Estimates, from a fitted model

Columns: ML-estimated bulk modulus B [GPa]; ML-estimated heat conductivity [W m⁻¹ K⁻¹]; ML-estimated volume per atom [Å³]; ML-estimated Young's modulus [GPa]
Al2Si0.935O4.408F0.79H1.21 = 118 5.8 9.59 192
Ti2AlC0.36N0.64 = 163 27.8 13.23 291
La0.2Ce0.8VS4 = 56 1.33 22.1 59
Ba15Ni19 = 26.1 4.51 28.4 25.3
CsCuH3 = 12.5 1.49 18.00 20.9
FeEuGe3 = 73 8.7 18.83 111
LiAl0.08Zn0.92 = 44.0 43.8 15.21 59
MnRuF6 = 17.1 2.49 13.66 39.8